# Predictions of a model fitted to DFT for possibly hypothetical materials (not simulated directly)

| compound | space group | system | method | remark | result |
|---|---|---|---|---|---|
| Al₂BeS₆Sn | P1, triclinic | - | ML-r2SCAN meta-GGA | - | conduction-band effective mass 0.66 m₀ |
| MnH₂CPO₆ | C2/m, monoclinic | (100) facet, from the bulk band edges | ML-r2SCAN meta-GGA | - | ionization potential 6.10 eV |
| PtRhZn₆ | Pmm2, orthorhombic | (110) facet | ML-DFT (PBEsol) | - | work function Φ 4.39 eV |
| Ge₂S₇Sc₂ | P2₁, monoclinic | - | ML-HSE06, on the structure from r²SCANh | - | optical dielectric constant ε∞ calculated with HSE06 5.67 |
| Au₃Li₇N₉Ta₃Ti₆ | I4/m, tetragonal | (310) facet | an ML model of the study of adsorption in HSE06+D4 (starting from r²SCAN's structures) | - | N* adsorption energy ΔE_ads (hybrid DFT, HSE06+D4) -1.97 eV |
| Ca2Ni2Sn | Immm | (105) surface | ML-r2SCAN meta-GGA | - | work function Φ 3.32 eV |
| AsBa₂MgN | P2₁/m, monoclinic | - | ML-r²SCAN+rVV10 | without LO-TO splitting | top zone-centre optical mode 507 cm^-1 |
| GaPr₄Se₃ | R3̄m, rhombohedral | - | ML-r2SCAN meta-GGA | - | ΔHf -1.77 eV per atom |
| Co₃Rb₃S₃₂W₁₃ | P6̄, hexagonal | - | ML-r2SCAN meta-GGA | - | bulk modulus B 29.1 GPa |
| Ca6Zn23 | Fm-3m | (110) surface | ML-RPBE | - | DFT-RPBE adsorption energy E_ads of O -1.98 eV |
| ThN(100) on Au(100), coincidence cell 4 | - | - | ML-r²SCAN+rVV10 | this method failed a lab check | work of separation W_sep 2.80 J m-2 |
| La₀.₇Al₀.₃O₁.₅ glass | - | - | ML-r²SCAN with HSE06's shift | a learned potential made the glass; this method failed a lab check | estimated E_Tauc 5.28 eV |
| AlMg₃₀O₃₂Zn | P4/mmm, tetragonal | neutral V_O center, O-rich | ML-r2SCAN meta-GGA | - | E_f 5.89 eV |
| LiMg14GaO16 | P4/mmm | - | ML-HSE06 hybrid DFT | - | estimated E_gap 5.97 eV |
| C₂In₂TaU₃ | P3m1, trigonal | (0001) facet | ML-r2SCAN meta-GGA | - | specific surface energy 1.47 J m-2 |
| amorphous Pr2O3 on monolayer WSe2 | - | - | ML-r²SCAN with hybrid band edges | a learned potential made the glass; this method failed a lab check; 4f levels left out | conduction band offset (insulator relative to the semiconductor) 2.82 eV |
| amorphous Si37Al30Ti26Co7 oxide | - | - | ML-r²SCAN with HSE06's shift | a learned potential made the glass; this method failed a lab check | estimated E_Tauc 4.43 eV |
| AgBaS₃Tb | Pnma, orthorhombic | - | ML-r2SCAN meta-GGA | - | conduction-band effective mass 0.75 m₀ |
| SiAlBCaOxNy glass (Si:Al:B:Ca = 64:16:10:10, O:N = 90:10) | - | - | ML-r²SCAN+rVV10 | a learned potential made the glass | formation energy per atom (E_form) -2.79 eV per atom |
| FeSi(100) grown on CsPbF₃(110), coincidence cell 3 | - | - | ML-r²SCAN+rVV10 with HSE06 band edges | - | VBO (film relative to the substrate) 0.46 eV |
| N₄Th₂Ti | Cmce, orthorhombic | - | ML-r2SCAN meta-GGA | - | average lattice thermal conductivity κL at 300 K without isotope scattering (Boltzmann transport equation, r2SCAN) 4.3 W m⁻¹ K⁻¹ |
| RuRh2 | Cm | - | ML-r2SCAN meta-GGA | - | rigidity modulus 168 GPa |
| BaPd₂Se₃ | P2₁2₁2₁, orthorhombic | - | ML-HSEsol | without LO-TO splitting | top zone-centre optical mode 271 cm^-1 |
| MnO₈W₂Y | P2, monoclinic | - | ML-r2SCAN meta-GGA | - | static relative permittivity 20.2 |